ML estimates:

- Al4 O8 Si1 (space group C2/m), substitutional Co impurity at the Al site: ML-r²SCAN with HSE06 band edges (remark: further charges may be stable) (+/0) charge transition level above the VBM 1.08 eV
- As1 Ca1 F1 O4 Zn1 (space group C2/c), Zn-on-F antisite defect: ML-r²SCAN with HSE06 band edges (remark: further charges may be stable) (+/0) charge transition level above the VBM 3.92 eV
- LiBaAs (space group P-6m2), Mg on Li's site: ML-r²SCAN+rVV10 with HSE06 band edges (remark: further charges may be stable) (+/0) charge transition level above the VBM 1.04 eV
- GaSe (space group P-6m2), F on Se's site: ML-r²SCAN+rVV10 with HSE06 band edges (remark: further charges may be stable) (+/0) charge transition level above the VBM 0.73 eV
- Bi1 Ir1 Se1 (space group P213), substitutional I impurity at the Se site: ML-DD-RSH-CAM (remark: further charges may be stable) (+/0) charge transition level above the VBM 1.09 eV
- Ca1 N2 W1 (space group P63/mmc), substitutional Re impurity at the W site: ML-r²SCAN with HSE06 band edges (remark: further charges may be stable) (+/0) charge transition level above the VBM 0.82 eV
- sodium hexafluoroarsenate(V) (space group R-3), F self-interstitial: ML-r²SCAN with HSE06 band edges (remark: further charges may be stable) (+/0) charge transition level above the VBM 1.31 eV
- Cd1 Cu2 Ge1 S2 Se2 (space group Fmm2), substitutional Sb impurity at the Ge site: ML-r²SCAN with HSE06 band edges (remark: further charges may be stable) (+/0) charge transition level above the VBM 0.86 eV